CaF$_{8}$O$_{2}$V$_{2}$ (C2/m), neutral calcium monovacancy (v$_{\mathrm{Ca}}$), in the calcium-rich limit; ML-DFT-r2SCAN; formation enthalpy 14.01 eV
HfRu$_{3}$ScTi (P3m1), neutral titanium monovacancy (VTi), in the titanium-rich limit; ML-DFT-r2SCAN; formation enthalpy 4.52 eV
NaSr4BiTe3 (P4/nmm), neutral Te vacancy, Te-rich; ML-r2SCAN+rVV10; formation enthalpy 4.57 eV
CsSb$_{4}$TeTi$_{3}$ (P6/mmm), neutral tellurium monovacancy (VTe), in the tellurium-rich limit; ML-r2SCAN+rVV10; formation enthalpy 2.90 eV
Nb3Se4 (P63/m), neutral Nb vacancy, Nb-rich; ML-DFT-r2SCAN; formation enthalpy 1.96 eV
AlKTe$_{2}$ (I4/mcm), neutral potassium monovacancy (VK), in the potassium-rich limit; ML-DFT-r2SCAN; formation enthalpy 3.38 eV
CuF$_{8}$Ga$_{2}$ (P2$_{1}$/c), neutral copper monovacancy (VCu), in the copper-rich limit; ML-DFT-r2SCAN; formation enthalpy 5.28 eV
Ag$_{3}$As$_{6}$La$_{3}$LiMn$_{2}$ (P31m), neutral manganese monovacancy (VMn), in the manganese-rich limit; ML-DFT-r2SCAN; formation enthalpy 1.11 eV
As$_{4}$Se$_{4}$ (P2$_{1}$/c), neutral selenium monovacancy (VSe), in the selenium-rich limit; ML-DFT-r2SCAN; formation enthalpy 1.08 eV
GaSb$_{2}$Zn (I-42d), neutral antimony monovacancy (VSb), in the antimony-rich limit; ML-DFT-r2SCAN; formation enthalpy 1.31 eV
Y3Co4Ga4 (I-43m), neutral Y vacancy, Y-rich; ML-DFT-r2SCAN; formation enthalpy 3.03 eV
AlHfNiRh (F-43m), neutral aluminum monovacancy (VAl), in the aluminum-rich limit; ML-DFT-r2SCAN; formation enthalpy 3.09 eV